ML-r2SCAN gives monoclinic NaHP2O6 (C2/c) a ρ_calc of 2.53 g cm⁻³.
ML-r2SCAN gives hexagonal NiLaP (P63/mmc) a real part ε_1 of the complex permittivity for 633 nm light of 4.4.
ML-r²SCAN+rVV10 gives monoclinic Hf2Se3S (P21) a phonon free energy at 298 K of -29 meV atom⁻¹.
ML-r²SCAN+rVV10 gives rhombohedral Ag2HgS (R3m) an absorptive part of the interband relative permittivity at 3 eV of 9.9.
ML-r²SCAN+rVV10 gives a tetragonal MgAs4(101)/aluminum(100) (Fd-3m) stack, fit 2 an interface dipole potential step ΔV of -0.12 eV.
ML-r2SCAN gives rhombohedral HfMgIn2 (R-3m) a ρ_0λ along the best axis of 12.7 ×10⁻¹⁶ Ω m².
ML-r2SCAN gives monoclinic Zn3Co2Y2 (C2/m) a CIELAB lightness of 79.5.
ML-r2SCAN predicts that tetragonal ZnRh2BaSi (P4/nmm) has a ρ_calc of 7.52 g cm⁻³.
ML-r2SCAN gives Hf4CoPd3 (Pmmm) a ρ_0λ along the best axis of 10.1 ×10⁻¹⁶ Ω m².
ML-r2SCAN predicts that GaIr2GeSi (I4mm) has a 450 nm reflectance of 43.2 %.
ML-r2SCAN gives hexagonal AlRhSc (P-62m) an absorptive part of the interband relative permittivity at 0.75 eV of 61.
ML-r2SCAN gives triclinic MoY2Gd2O8 (P1) (calculated at 300 K) a median τ of heat-carrying phonons of 15.4 ps.